Estimated by a model fitted to DFT

crystal, theory, remark, result
SmRh(111)/PtCoO2(0001), surrogate r2SCAN+rVV10, -, work of separation per unit area 5.09 J/m²
I4/mmm MoSi2(001) on Cmcm ZrSi2(010), surrogate r2SCAN+rVV10, -, work of separation per unit area 3.45 J/m²
Co(0001) on W2B(101) (CuAl2 structure), surrogate r2SCAN+rVV10, "this method has passed no lab check, and failed one on pairs that react", interface separation energy 5.01 J/m²
CoPt(100)/MgSiAs2(110), surrogate r2SCAN+rVV10, this method failed a lab check: work of separation, work of separation per unit area 2.62 J/m²
Pd13Te3(100)/ErSb(100), surrogate r2SCAN+rVV10, -, work of separation per unit area 2.39 J/m²
Pmmn Cu3Al(001) on Fm-3m ScS(100), surrogate r2SCAN+rVV10, -, work of separation per unit area 1.52 J/m²
ScB12(111)/Na3As(10-10), surrogate r2SCAN+rVV10, this method failed a lab check: work of separation, work of separation per unit area 1.25 J/m²
ZrO2(100) (polar orthorhombic hafnia type) with an Os(0001) overlayer, surrogate r2SCAN+rVV10, this method failed a lab check: a work of adhesion's change between two substrates, interface separation energy 1.82 J/m²